The numbers that follow are not calculations or measurements: all are machine-learned estimates of what the specified method would give. Some random noise has been added.

For the relaxed film-substrate work of separation of the interface between Ta(110) and rock salt-type HfC(001) containing N at 0.57 monolayer coverage (remark: this method has passed no lab check, and failed one on pairs that react), surrogate r2SCAN+rVV10 yields 2.1 J/m2.
The entry for an overlayer of Au(111) on wolframite-type MgWO4(010) with O impurities at 8.7e14 cm⁻² at the buried interface (remark: this method failed a lab check: a work of adhesion's change between two substrates) records the surrogate r2SCAN+rVV10 relaxed film-substrate work of separation as 0.6 J/m².
If surrogate r2SCAN is used for NiAl(110) on WSi-ended W5Si3(110) (W5Si3 structure) with F impurities at 1.0e15 cm⁻² between them (remark: not checked against measurements), the resulting separation energy per unit area (after relaxation, impurity kept on the side that minimizes the energy) is 0.3 J/m².
If you need the work of adhesion (energy per area to part the interface into relaxed surfaces, leaving the impurity where the energy is lower) for the Ag(001)/Ta-ended Ta2B(001) (CuAl2 structure) boundary decorated with 1/4 ML of B (remark: this method has passed no lab check, and failed one on pairs that react), surrogate r2SCAN+rVV10 gives 3.34 J/m².
